Values estimated by a neural network for possibly hypothetical materials.

We ran an ML model of a learned potential on glassy Si–Mg–Al–O (19.4 at.% Si, 17.4 at.% Mg, 2.8 at.% Al and 60.4 at.% O) and found that its mass per unit volume is 2.6 g cm⁻³.
When orthorhombic CsAgCl2 is calculated with ML-HSE06, the estimated band gap is 3.8 eV.
We ran an ML model of the study of a defect (r2SCAN, against HSE06's band edges) on Al_Te in BaSc2Zn4HgTe9 in I4/m (remark: further charges may be stable) and found that its E_form (mid-gap Fermi level, growth conditions favoring the defect) is 3.2 eV.
We ran ML-r2SCAN with hybrid band edges on amorphous Sn0.8Pr0.2O1.38N0.35 on 4H-SiC (remark: a learned potential made the glass; this method failed a lab check; 4f levels left out) and found that its CBO (Sn0.8Pr0.2O1.38N0.35 relative to 4H-SiC) is -1.6 eV.
When glassy AsSbSeS (atomic ratio As:Sb:Se:S = 4:40:11:45) is calculated with ML-r²SCAN (remark: a learned potential made the glass), the ε_s is 22.
We ran ML-r2SCAN+rVV10 on CsK(SH)2 in Pm and found that its modulus of rigidity (G) is 7 GPa.
We ran ML-r²SCAN on RbPuF6 in R-3 (T = 300 K) and found that its phonon thermal conductivity of the isotopically pure crystal is 0.8 W m⁻¹ K⁻¹.
We ran ML-r2SCAN+rVV10 with HSE06 band edges on the MoSi2(110)/MoTe2 monolayer contact (remark: this method failed a lab check) and found that its n-type barrier height is 0.5 eV.
When Y2TaVO6 in P2_1/c is calculated with ML-r2SCAN+U, the hole effective mass is 4 m₀.
When Sc2TeS2 in Fddd (T = 300 K) is calculated with ML-r²SCAN, the phonon thermal conductivity of the isotopically pure crystal is 4 W m⁻¹ K⁻¹.
We ran ML-r2SCAN and r2SCAN+rVV10 on K2S3 in Immm and found that its high-frequency dielectric constant is 3.6.
When Pb3GeTe3S in R3m is calculated with ML-r2SCAN+rVV10, the estimated band gap is 0.5 eV.
We ran ML-r²SCAN on glassy WCuSiP (atomic ratio W:Cu:Si:P = 30:18:14:38) (remark: a learned potential made the glass) and found that its density (d) is 9.2 g cm⁻³.
When the CoSi2(111)/Sb2Te3 monolayer contact is calculated with ML-r2SCAN+rVV10 with HSE06 band edges (remark: this method failed a lab check), the n-type barrier height is 0.0 eV.
We ran ML-r²SCAN on AlGeH3CO3 in R-3 and found that its electron band mass is 0.7 m₀.
We ran ML-HSE06 on Ba2ScSbO6 in Fm-3m and found that its high-frequency dielectric constant is 4.0.
When Sr2YLi5S6 in C2/m is calculated with ML-HSE06, the high-frequency dielectric constant is 4.2.
When glassy Zn–B–Al–O (17.4 at.% Zn, 17 at.% B, 9.1 at.% Al and 56.5 at.% O) is calculated with ML-r2SCAN+rVV10 (remark: a learned potential made the glass), the density (d) is 3.6 g cm⁻³.
When the NaNbO3/Sr0.5Ca0.5Zr0.5Hf0.5O3 interface on a (001) BaTiO3 substrate is calculated with an ML model of a dielectric-dependent hybrid+SOC (remark: this method failed a lab check), the valence-band offset (NaNbO3 minus Sr0.5Ca0.5Zr0.5Hf0.5O3) is 0.6 eV.
When tetragonal BaAu2O4(112)/tetragonal Fe2B(101) is calculated with ML-r2SCAN+rVV10 (remark: this method failed a lab check), the W_sep is 3.9 J/m^2.
When SrHfV2S8 in C2/m is calculated with ML-r²SCAN, the static k value is 17.
We ran ML-HSE06 on In3SbS4 (110) in Pmn2_1 (from the bulk band edges) and found that its ionization energy is 5.4 eV.
We ran ML-r²SCAN on NbRh on top of In2AsP(001) and found that its γ_int is 0.3 J/m^2.
When Pd2HfO4 in C2 is calculated with ML-r2SCAN+U, the modulus of rigidity (G) is 54 GPa.